Estimates for ideal, clean interfaces

1. cubic MgAu(110)/tetragonal CuAu(101) interface: ML-predicted r2SCAN+rVV10 interfacial work of separation 2.29 J/m2
2. tetragonal Ta$_{2}$Ni(110)/trigonal MgI$_{2}$(0001) interface: ML-predicted r2SCAN+rVV10 (remark: this method failed a lab check: work of separation) interfacial work of separation 0.54 J/m2
3. orthorhombic NiGe(001)/tetragonal Zr$_{3}$GeO$_{8}$(001) interface: ML-predicted r2SCAN+rVV10 (remark: this method failed a lab check: work of separation) interfacial work of separation 0.9 J/m2
4. tetragonal CaMoO$_{4}$(001)/rhombohedral InF$_{3}$(10$\bar{1}$4) interface: ML-predicted r2SCAN+rVV10 interfacial work of separation 1.18 J/m2
5. monoclinic MoO$_{2}$(010)/tetragonal In(110) interface: ML-predicted r2SCAN+rVV10 interfacial work of separation 0.95 J/m2
6. Pb(111) on ZrO2(210) (polar orthorhombic hafnia structure): ML-predicted r2SCAN+rVV10 (remark: this method failed a lab check: a work of adhesion's change between two substrates) interfacial work of separation 0.6 J/m2
7. tetragonal MnPt(110)/cubic Na$_{2}$S(111) interface: ML-predicted r2SCAN+rVV10 (remark: this method failed a lab check: work of separation) interfacial work of separation 0.72 J/m2
8. cubic CuCl(110)/cubic InAs(110) interface: ML-predicted r2SCAN+rVV10 interfacial work of separation 0.52 J/m2
9. TaN(11$\bar{2}$0) (P$\bar{6}$2m)/cubic LaZn(110) interface: ML-predicted r2SCAN+rVV10 interfacial work of separation 2.72 J/m2
10. Pm-3m SrTl(100) on Pnma LaLuO3(100): ML-predicted r2SCAN+rVV10 (remark: this method failed a lab check: work of separation) interfacial work of separation 1 J/m2
11. tetragonal V$_{5}$Si$_{3}$(110)/hexagonal CdSe(10$\bar{1}$0) interface: ML-predicted r2SCAN+rVV10 (remark: this method failed a lab check: work of separation) interfacial work of separation 1.89 J/m2
12. P63/mmc SrCuAs(0001) on P-3m1 MgO2H2(0001): ML-predicted r2SCAN+rVV10 interfacial work of separation 0.78 J/m2
13. cubic Ir(111)/cubic Co$_{2}$MnSi(211) interface: ML-predicted r2SCAN+rVV10 interfacial work of separation 4.92 J/m2
14. Pm-3m ZrRh3(110) on P42/mnm Ti2N(110): ML-predicted r2SCAN+rVV10 interfacial work of separation 5.41 J/m2
15. P-6m2 TaN(11-20) on R-3m KLuS2(0001): ML-predicted r2SCAN+rVV10 (remark: this method failed a lab check: work of separation) interfacial work of separation 0.3 J/m2
16. P213 PtAl(100) on P-3m1 HfTe2(0001): ML-predicted r2SCAN+rVV10 interfacial work of separation 0.79 J/m2
17. hexagonal Ti(10$\bar{1}$1)/hexagonal BaAgP(0001) interface: ML-predicted r2SCAN+rVV10 (remark: this method failed a lab check: work of separation) interfacial work of separation 0.77 J/m2
18. orthorhombic Pd$_{2}$B(110)/orthorhombic LaRh(010) interface: ML-predicted r2SCAN+rVV10 interfacial work of separation 2.24 J/m2
19. barium hexafluorogermanate (01-12) [R-3m]/lithium cobalt oxide (0001) [R-3m]: ML-predicted r2SCAN+rVV10 interfacial work of separation 0.55 J/m2
20. tetragonal FePt(101)/hexagonal ScTe(10$\bar{1}$0) interface: ML-predicted r2SCAN+rVV10 interfacial work of separation 1.45 J/m2
21. cubic LaMg$_{3}$(110)/cubic TbMg(110) interface: ML-predicted r2SCAN+rVV10 interfacial work of separation 1.8 J/m2
22. P63/mmc Ti2InN(0001) on R-3m La2GeI2(0001): ML-predicted r2SCAN+rVV10 (remark: this method failed a lab check: work of separation) interfacial work of separation 0.62 J/m2
23. cubic V(110)/cubic Nb$_{3}$Pt(111) interface: ML-predicted r2SCAN+rVV10 interfacial work of separation 4.61 J/m2
24. Ni(001)/W-terminated W$_{2}$B(001) (CuAl2 structure) stack: ML-predicted r2SCAN+rVV10 (remark: this method has passed no lab check, and failed one on pairs that react) interfacial work of separation 5.29 J/m2